Estimated by a model fitted to DFT

alpha-quartz SiO2, C_i-F_i complex | surrogate HSE06 (remark: shallow levels aren't counted) | distance of the +1/0 level below the conduction band 4.22 eV
zinc-blende ZnSe, Mo_Zn-Cu_i pair | ML-predicted HSE06 (remark: shallow levels aren't counted) | transition level below conduction band (+2/+1) 1.59 eV
2H-MoS2 (P63/mmc), Nb_Mo-V_Mo pair | estimated HSE06 (remark: shallow levels aren't counted) | -1/-2 level below the conduction band minimum 0.79 eV
wurtzite AlN, complex of a Cr atom at an interstitial site and interstitial Ni | estimated HSE06 (remark: shallow levels aren't counted) | distance of the 0/-1 level below the conduction band 0.3 eV
CaF2 (Fm-3m), Al on Ca's site next to N on F's site | surrogate HSE06 (remark: shallow levels aren't counted) | E_C − ε(+1/0) 6.34 eV
β-Si3N4, single N vacancy immediately neighbouring one Mn atom in place of a host Si atom | ML-HSE06 (remark: shallow levels aren't counted) | CBM-referenced depth of ε(+1/0) 4.42 eV
alpha-Al2O3 (R-3c), complex of interstitial Cr and interstitial Cu | ML-estimated HSE06 (remark: shallow levels aren't counted) | ε(+2/+1) measured down from the conduction band edge 3.45 eV
diamond cubic Si (Fd-3m), Pt on Si's site next to interstitial vanadium (V, which isn't a vacancy) | estimated DFT-HSE06 (remark: shallow levels aren't counted) | (+/0) level's depth below the conduction band minimum 0.52 eV
monoclinic ZrO2, B on Zr's site next to I on O's site | surrogate HSE06 (remark: shallow levels aren't counted) | CBM-referenced depth of ε(+4/+2) 4.44 eV
zinc-blende InP, nearest-neighbour configuration of an interstitial Co atom and W at a site normally held by In | ML-predicted HSE06 (remark: shallow levels aren't counted) | E_C − ε(+1/0) 0.14 eV
monoclinic HfO2, one C atom in place of a host Hf atom as a nearest neighbour of one H atom in an interstitial position | ML-HSE06 (remark: shallow levels aren't counted) | +2/+1 thermodynamic level below the CBM 5.28 eV
monoclinic Ga2O3, nearest-neighbour pair of Hf occupying one Ga site and the Se_O substitutional defect | ML-predicted HSE06 (remark: shallow levels aren't counted) | charge transition level (+3/+1) below the conduction band minimum 3.05 eV
zincite (ZnO), nearest-neighbor pair of a C interstitial and Hf on the Zn site | ML-predicted HSE06 (remark: shallow levels aren't counted) | ε(+2/+1) measured down from the conduction band edge 0.19 eV
hexagonal GeO2, Si_O-Cu_i pair | surrogate HSE06 (remark: shallow levels aren't counted) | E_C − ε(+3/+1) 3.52 eV
orthorhombic Si2N2O, vacancy on the O sublattice and substitutional Cl on the N site side by side | ML-predicted HSE06 (remark: shallow levels aren't counted) | +2/+1 transition level relative to the CBM (downward) 3.15 eV
4H-SiC (P63mc), Zn on Si's site next to interstitial N | surrogate HSE06 (remark: shallow levels aren't counted) | E_C − ε(-1/-2) 0.75 eV
Cu2O (Pn-3m), first-neighbour pair formed by B at a site normally held by Cu and Ge occupying one Cu site | ML-HSE06 (remark: shallow levels aren't counted) | +1/0 transition level relative to the CBM (downward) 0.55 eV
crystalline InGaZnO4, with Ga and Zn ordered in rows, Nb substituting for In next to As at a site normally held by Ga | ML-HSE06 (remark: shallow levels aren't counted) | E_C − ε(+4/+2) 0.84 eV
cubic BN, P in place of one B atom next to interstitial O | ML-estimated HSE06 (remark: shallow levels aren't counted) | transition level below conduction band (+2/0) 3.29 eV
alpha-Ge, aluminum in place of one germanium atom next to magnesium replacing a germanium atom | ML-estimated HSE06 (remark: shallow levels aren't counted) | depth of the 0/-1 level below the CBM 0.75 eV
hafnon, HfSiO4, substitutional Cu on the Hf site in the first coordination shell of Ta on the Si sublattice | ML-estimated HSE06 (remark: shallow levels aren't counted) | E_C − ε(+1/0) 6.76 eV
wurtzite BeO, C on Be's site next to Mo on Be's site | ML-predicted HSE06 (remark: shallow levels aren't counted) | energy of the -2/-3 transition below the conduction band bottom 1.31 eV
zinc-blende GaAs, Cr_i defect and the Na_i defect side by side | estimated HSE06 (remark: shallow levels aren't counted) | E_C − ε(+2/+1) 0.73 eV
B1 MgO, As substituting for O in the first coordination shell of the V_O defect | ML-predicted HSE06 (remark: shallow levels aren't counted) | transition level below conduction band (+2/+1) 4.38 eV
HfZrO4 (Pc), complex of substitutional Ca on the Zr sublattice and Si replacing a Hf atom, an ordered alloy | estimated HSE06 (remark: shallow levels aren't counted) | E_C − ε(0/-2) 4.09 eV
zinc-blende AlAs, Se-on-As substitution as a nearest neighbour of substitutional Br on the As site | surrogate HSE06 (remark: shallow levels aren't counted) | +3/+1 level below the conduction band minimum 1.05 eV
cubic CdTe, nearest-neighbour pair of a single Fe atom replacing Cd and P occupying one Te site | estimated HSE06 (remark: shallow levels aren't counted) | 0/-1 level below the conduction band minimum 1.09 eV
alpha-GaN, As_N substitutional defect directly beside an extra F atom between lattice sites | surrogate HSE06 (remark: shallow levels aren't counted) | depth of the +1/-1 level below the CBM 1.95 eV
diamond (C), Ag on C's site next to Mn on C's site | ML-HSE06 (remark: shallow levels aren't counted) | transition level below conduction band (-1/-2) 0.95 eV
zinc-blende SiGe, complex of a N_Si substitution and an extra, interstitial carbon atom, an ordered alloy | ML-predicted HSE06 (remark: shallow levels aren't counted) | depth of the 0/-1 level below the CBM 0.52 eV